Surrogate-model predictions

Cmcm CaAg(010) on Pm-3m VTc(100); estimated r²SCAN+rVV10; work of separation 2.56 J/m²
Cmcm Pd3S(001) on P63/mmc MoS2(0001); estimated r²SCAN+rVV10 (remark: this method failed a lab check: work of separation); work of separation 1.06 J/m²
bcc Ta (111)/tetragonal Zr2Ni (110); estimated r²SCAN+rVV10; work of separation 4 J/m²
P63/mmc PtSn(10-10) on P6/mmm BaAg5(11-21); estimated r²SCAN+rVV10; work of separation 1.56 J/m²
D022 NbGa3 (101)/fcc Th (111); estimated r²SCAN+rVV10; work of separation 2.97 J/m²
rock-salt ThSe (100)/cubic LaPd3 (100); estimated r²SCAN+rVV10; work of separation 2.79 J/m²
cubic Fe (110)/orthorhombic SrSn (010); estimated r²SCAN+rVV10; work of separation 1.68 J/m²
Cmc21 WP2(021) on R-3m BaGeF6(01-12); estimated r²SCAN+rVV10 (remark: this method failed a lab check: work of separation); work of separation 0.45 J/m²
cubic PrN (100)/tetragonal Cu2ZnSnSe4 (001); estimated r²SCAN+rVV10; work of separation 1.31 J/m²
orthorhombic VB (010)/tetragonal AlInAs2 (001) [zincblende (100)]; estimated r²SCAN+rVV10 (remark: this method failed a lab check: work of separation); work of separation 2.3 J/m²
cubic LuMg (100)/fcc Cu (100); estimated r²SCAN+rVV10; work of separation 3 J/m²
Pm-3m HfIr3(111) on Pm-3m LaSn3(100); estimated r²SCAN+rVV10; work of separation 3.31 J/m²
hexagonal ScB2 (11-20)/α-Ga (111); estimated r²SCAN+rVV10; work of separation 2.81 J/m²
hexagonal MgB2 (10-10)/grossite CaAl4O7 (100); estimated r²SCAN+rVV10 (remark: this method failed a lab check: work of separation); work of separation 1.4 J/m²
tetragonal CuGaS2 (110)/tetragonal InGaAs2 (100) [zincblende (110)]; estimated r²SCAN+rVV10; work of separation 0.46 J/m²
C15 YNi2 (110)/tetragonal Nb3Si (100); estimated r²SCAN+rVV10; work of separation 4.08 J/m²